crystal & symmetry & system & method & remark & result \\
\hline
K2BaSiTe4 & I-42m & V_Te[0] center, under tellurium-rich conditions & ML-r2SCAN+rVV10 & - & E_form 2.10 eV \\
LaZnInS3 & Pnma & (410) surface & ML-RPBE & - & DFT-RPBE CO adsorption energy -0.19 eV \\
BaZrPoTeO3 & P1 & - & ML-r2SCAN+rVV10 & - & average lattice thermal conductivity κ_L at room temperature without isotope scattering (Boltzmann transport equation, r2SCAN) 2.28 W/m-K \\
MoAu & Pmma & - & ML-DFT-r2SCAN & without LO-TO splitting & highest Γ-point phonon frequency 216 cm^-1 \\
NbAu gate on amorphous silica & - & - & ML-DFT-r2SCAN & a learned potential made the glass & ideal work of separation with unrelaxed surfaces 0.32 J m-2 \\
Cs3GeTe3 & P-1 & (1-11) face & ML-r2SCAN+rVV10 & - & surface energy γ 0.27 J m-2 \\
amorphous Ga0.6La0.4O1.5/indium arsenide stack & - & - & ML-r2SCAN with hybrid band edges & a learned potential made the glass; this method failed a lab check & conduction-edge offset (Ga0.6La0.4O1.5 relative to InAs) 2.49 eV \\
Cmcm CrB(010) on P63/mmc WSe2(0001) & - & - & ML-r2SCAN+rVV10 & this method failed a lab check & work of separation 1.34 J m-2 \\